Formula	Symmetry	Functional	Hydrostatic bulk modulus [GPa]
PbAsSe3	R-3	ML-r2SCAN+rVV10	24
La3SbP2	P-3m1	ML-DFT-r2SCAN	69
ZnSrS2	Pmn21, No. 31	ML-DFT-r2SCAN	52
Co4ScCaB4	P4/mmm, No. 123	ML-DFT-r2SCAN	131